However they are worded, all statements below give machine-learned estimates of the named method's results, not calculations or measurements. Some random noise has been added.

With the estimated r2SCAN functional, the best-site segregation energy for vanadium at an interstitial site where ZrSi meets Ge(001) (remark: an idealized interface) works out to -2.69 eV.
When B at an interstitial site located at the Si(001)/Cr boundary (remark: an idealized interface) is treated with estimated r2SCAN, the interface segregation energy is -3.4 eV.
Our estimated r2SCAN estimate of the interface segregation energy for substitutional Sn at the Si3Ge(001) face beneath a layer of amorphous HfO2 (remark: an idealized interface; a learned potential made the glass) is about 0.1 eV.
With estimated r2SCAN, the interface segregation energy (referenced to the dopant inside the semiconductor, negative if the best interface site attracts it) for the vanadium interstitial sitting between the TiGe2 film and the Ge(111) surface (remark: an idealized interface) is about -2.58 eV.
In this work, the interfacial segregation energy for the CoSi2 (fluorite type)/Si(110) heterointerface hosting C at an interstitial site (remark: an idealized interface) at the estimated r2SCAN level is about -1.4 eV.
Our estimated r2SCAN estimate of the best-site segregation energy for a single Se atom replacing Si at the Si(111) face beneath a layer of Ta2AlC (remark: an idealized interface) is -2.5 eV.
The table lists the estimated r2SCAN interface segregation energy for Al occupying one Si site at the boundary between Si(111) and a film of HfRh3 (remark: an idealized interface) as about -1.5 eV.
Property: segregation energy (energy change on moving the dopant from inside the semiconductor to its most stable interface site); system: substitutional P on the Ge site at the Ge(001) face beneath a layer of Au (fcc) (remark: an idealized interface); estimated r2SCAN value: -1.3 eV.
Based on estimated r2SCAN, the best-site segregation energy for Cr at an interstitial site in the interfacial region of EuSi2/Si(001) (remark: an idealized interface) is estimated at -2.9 eV.
Using estimated r2SCAN, we find that the interface segregation energy for substitutional Sb at the interface of Ti5Sn3 (relaxed from COD 1541129) on Si(111) (remark: an idealized interface) is -1.18 eV.
Next is the C-on-Si substitution at the buried interface of amorphous Zr0.9Y0.1O1.95-covered Si(001) (remark: an idealized interface; a learned potential made the glass), where estimated r2SCAN puts the segregation energy (best interface site versus semiconductor bulk, negative values favour pile-up) at -1.5 eV.
